Li2SnTe2Se in Cmc21, S incorporated on the Te sublattice by ML-r2SCAN+rVV10 with HSE06 band edges (remark: further charges may be stable) → ε(0/-1) − Ev 1.96 eV
a-Zr0.47Mg0.25La0.17Y0.11O1.61 by ML-r²SCAN (remark: a learned potential made the glass) → static dielectric constant 21.2
Pb7SiSb8 in Fm-3m by ML-r2SCAN+rVV10 → G 24.4 GPa
Ba in Ru at 550 K by ML-r²SCAN → ΔG_seg at grain boundaries -1.93 eV
P-62m Pd2Si(11-21) on P63/mmc MoTe2(0001), fit 2 by ML-r2SCAN+rVV10 (remark: this method failed a lab check) → W_sep 0.79 J m-2
Sc7WMo12O48 in P1 by ML-HSE → predicted bandgap energy 1.18 eV
Al4C2SeS in I-4 by ML-HSE → high-frequency dielectric constant ε∞ 6.23
GeAsSe3 in P21/m by ML-r2SCAN+rVV10 (remark: without LO-TO splitting) → ω_max(Γ) 256 cm⁻¹
LiRu4Sb12 in Im-3 by ML-r²SCAN → G 51 GPa
film of Li(110) on Ta2O5(111) by ML-r2SCAN+rVV10 (remark: this method failed a lab check) → W_sep 1.72 J m-2
FrPb2F5 in I4/mmm by ML-r2SCAN+rVV10 → K0 44.1 GPa
a-Al0.9Ac0.1O1.5/GaN by ML-r2SCAN with hybrid band edges (remark: a learned potential made the glass; this method failed a lab check) → electron tunneling barrier 2.47 eV